Estimated by a model fitted to DFT

Q: What does estimated HSE06 give for C at an interstitial site directly beside Hf substituting for B in cubic BN?
A: The binding energy associated with Hf_B(+1) + C_i(+2) → Hf_B–C_i(+3) is -0.83 eV.